Learned estimates of DFT results for known or invented materials.

We ran ML-r2SCAN+rVV10 on triclinic C₂₀H₂₀Br₄I₂N₄ in P1̄, no. 2 and found that its predicted least direct gap with spin-orbit coupling is 2.46 eV.
When TbPtBO4 in Imma is calculated with ML-r2SCAN+U (remark: 4f levels left out), the predicted least direct gap with spin-orbit coupling is 1.52 eV.
We ran ML-DFT-r2SCAN on rhombohedral copper tin oxide Cu₂Sn₃O₈ in R3̄m, no. 166 and found that its predicted least direct gap with spin-orbit coupling is 0.86 eV.
When orthorhombic cesium zinc tin germanide Cs₄Zn₂SnGe in Amm2, no. 38 is calculated with ML-DFT-HSE06, the predicted least direct gap with spin-orbit coupling is 0.91 eV.
When cubic thallium silver zirconium telluride TlAg₃ZrTe₄ in P4̄3m, no. 215 is calculated with ML-r2SCAN+rVV10, the predicted least direct gap with spin-orbit coupling is 1.96 eV.
When monoclinic CdO₅SiSn in C2/c, no. 15 is calculated with ML-DFT-HSE06, the predicted least direct gap with spin-orbit coupling is 4.19 eV.
We ran ML-DFT-r2SCAN on monoclinic bismuth yttrium aluminum oxide Bi₂YAlO₆ in P2₁/c, no. 14 and found that its predicted least direct gap with spin-orbit coupling is 2.76 eV.
We ran ML-r2SCAN+rVV10 on tetragonal barium yttrium sulfide Ba₂Y₂S₅ in I4/mmm, no. 139 and found that its predicted least direct gap with spin-orbit coupling is 1.66 eV.
We ran ML-DFT-HSE06 on Ba2CeHgS5 in Cmc21 and found that its predicted least direct gap with spin-orbit coupling is 1.82 eV.
When tetragonal cesium sodium manganese oxide Cs₇NaMn₄O₈ in I4̄, no. 82 is calculated with ML-r2SCAN+rVV10, the predicted least direct gap with spin-orbit coupling is 1.77 eV.
When tetragonal sodium thallium vanadium selenide NaTl₂VSe₄ in I4̄2m, no. 121 is calculated with ML-r2SCAN+rVV10, the predicted least direct gap with spin-orbit coupling is 1.51 eV.
When Ca4SnP4 in P42/nmc is calculated with ML-DFT-HSE06, the predicted least direct gap with spin-orbit coupling is 1.01 eV.
When orthorhombic cesium strontium niobium oxide CsSr₂NbO₅ in Immm, no. 71 is calculated with ML-DFT-HSE06, the predicted least direct gap with spin-orbit coupling is 4.73 eV.
We ran ML-DFT-HSE06 on triclinic BrClH₁₃IOSb₁₆ in P1̄, no. 2 and found that its predicted least direct gap with spin-orbit coupling is 1.64 eV.
When tetragonal Fr₂I₂K₂O in I4/mmm, no. 139 is calculated with ML-GW (G0W0@r2SCAN), the predicted least direct gap with spin-orbit coupling is 3.14 eV.
We ran ML-DFT-r2SCAN on monoclinic strontium vanadium oxide SrV₂O₆ in C2/c, no. 15 and found that its predicted least direct gap with spin-orbit coupling is 3.49 eV.
When monoclinic O₁₂P₄SnSr in C2/c, no. 15 is calculated with ML-DFT-r2SCAN, the predicted least direct gap with spin-orbit coupling is 4.60 eV.
When monoclinic bismuth indium oxide BiInO₃ in P2₁/c, no. 14 is calculated with ML-DFT-HSE06, the predicted least direct gap with spin-orbit coupling is 3.72 eV.
When hexagonal Ge₄O₂₆Sr₃Ta₆ in P6̄2m, no. 189 is calculated with ML-GW (G0W0@r2SCAN), the predicted least direct gap with spin-orbit coupling is 5.48 eV.
We ran ML-r2SCAN+rVV10 on Rb9Nb7Sn2Te31Os14 in P-1 and found that its predicted least direct gap with spin-orbit coupling is 0.64 eV.
We ran ML-DFT-r2SCAN on monoclinic gadolinium gallium aluminum oxide GdGa₂AlO₆ in C2/c, no. 15 and found that its predicted least direct gap with spin-orbit coupling is 3.80 eV.
When orthorhombic rubidium cerium lanthanum oxide Rb₃CeLa₃O₈ in Pnn2, no. 34 is calculated with ML-DFT-r2SCAN, the predicted least direct gap with spin-orbit coupling is 2.47 eV.
We ran ML-DFT-HSE06 on CaMg2Bi2SeO9 in Pmc21 and found that its predicted least direct gap with spin-orbit coupling is 3.37 eV.
We ran ML-DFT-HSE06 on trigonal F₁₂Hg₄RuSc₂Se₂ in P3̄m1, no. 164 and found that its predicted least direct gap with spin-orbit coupling is 1.99 eV.
We ran ML-GW (G0W0@r2SCAN) on monoclinic Ge₄O₂₂Sr₄Ti₅ in C2/m, no. 12 and found that its predicted least direct gap with spin-orbit coupling is 4.46 eV.
When monoclinic Na₄P₂PbSe₆ in C2, no. 5 is calculated with ML-DFT-HSE06, the predicted least direct gap with spin-orbit coupling is 2.28 eV.
When monoclinic magnesium vanadium platinum oxide Mg₅V₄Pt₃O₂₁ in P2/m, no. 10 is calculated with ML-GW (G0W0@r2SCAN), the predicted least direct gap with spin-orbit coupling is 3.29 eV.
We ran ML-DFT-HSE06 on monoclinic cesium tin selenide CsSnSe₂ in C2/c, no. 15 and found that its predicted least direct gap with spin-orbit coupling is 2.04 eV.
When monoclinic As₃In₅S₁₂ in C2/m, no. 12 is calculated with ML-DFT-HSE06, the predicted least direct gap with spin-orbit coupling is 2.16 eV.
We ran ML-DFT-r2SCAN on orthorhombic mercury beryllium sulfide HgBeS₂ in Pmn2₁, no. 31 and found that its predicted least direct gap with spin-orbit coupling is 1.44 eV.
When trigonal Cl₂₄Dy₄In₄Pb₃Sn in P3̄1c, no. 163 is calculated with ML-DFT-HSE06 (remark: 4f levels left out), the predicted least direct gap with spin-orbit coupling is 3.38 eV.
When Ba5Te4S in Immm is calculated with ML-DFT-HSE06, the predicted least direct gap with spin-orbit coupling is 2.19 eV.